Machine-learning estimates, not calculations

Calculations on W(100) [Im-3m] deposited on Co2AlSi2(11-20) [P-3m1] with estimated r²SCAN+rVV10 yield a work per unit area to separate the interface into two free surfaces of 4.45 J m⁻².
Calculations on Fm-3m LaTe(100) on P4/mmm FePt(101) with estimated r²SCAN+rVV10 yield a work per unit area to separate the interface into two free surfaces of 2 J m⁻².